Surrogate-model predictions

Formula, Theory, Remark, Work of separation [J/m²]
rhombohedral CuGaO2(01-12)/orthorhombic Sr2In2O5(100), ML-r2SCAN+rVV10, -, 1.44
Fe(110)/Y2Si2O7(110), ML-r2SCAN+rVV10, this method failed a lab check: a work of adhesion's change between two substrates, 1.29
cubic FeRh(110)/cubic Pb(111), ML-r2SCAN+rVV10, -, 2.18
rhombohedral Bi(0001)/orthorhombic SrSn(010), ML-r2SCAN+rVV10, -, 0.62
cubic ErAs(100)/rhombohedral TlErS2(0001), ML-r2SCAN+rVV10, this method failed a lab check: work of separation, 0.29
tetragonal MgSiAs2(110)/tetragonal Ba2TiSi2O8(100), ML-r2SCAN+rVV10, -, 1.06
hexagonal Nb4AlC3(0001)/tetragonal Zr3Ge(100), ML-r2SCAN+rVV10, -, 3.54
Fm-3m Co2FeAl(100) on Pnma MgB4(101), ML-r2SCAN+rVV10, this method failed a lab check: work of separation, 3
tetragonal ZnGeAs2(110)/trigonal BeF2(10-11), ML-r2SCAN+rVV10, -, 0.38
cubic CdO(100)/cubic PbTe(100), ML-r2SCAN+rVV10, -, 0.72
orthorhombic BaAg2(112)/cubic Ar(110), ML-r2SCAN+rVV10, this method failed a lab check: work of separation, 0.13
cubic YbHg(100)/cubic BeTe(100), ML-r2SCAN+rVV10, this method failed a lab check: work of separation, 1.79